Estimates, from a fitted model

For each compound: ML-estimated enthalpy of formation [eV/atom]; ML-estimated mean atomic volume [Å^3]; ML-estimated maximum zone-centre phonon frequency [cm^-1]
RuI4 = -0.16, 35, 230
CeSBr [Pbca] = -2.39, 27, 270
PrBe13 = -0.15, 10.0, 870
Zn5Si2S = -0.22, 17.8, 370
NdFeS3 = -1.50, 19.6, 360
Li2Co2PbPt2O8 = -1.26, 11.2, 650
Pb2Se3 = -0.35, 28, 200
Mn2Ni3GeP2O12 = -2.06, 11.0, 1100
Sn4Bi2Se7 = -0.42, 28, 180
Sc8Ga3Co = -0.54, 20, 280
Nb5Se8 = -0.99, 20, 310
Ca3Bi2F12 = -3.32, 13.7, 450
silver hydride = 0.19, 11.3, 1100
Y2SO6 = -3.06, 12.0, 1100
Pr0.5Mn7.5O12 [C2/m] = -2.12, 10.3, 660
TaMn6 = -0.08, 12.9, 330
Ca0.8Sr0.2Pb3 = -0.39, 30, 150
Al3Re = -0.33, 15.1, 420
thallium hexafluoroaluminate = -2.60, 18.0, 560
Tl2ZrO3 = -2.16, 18.2, 590
Al2Ga3P4As = -0.59, 21, 450
Hf4Sn = -0.35, 22, 180
TbSe3 = -1.33, 24, 240
V4N6O = -0.95, 10.4, 890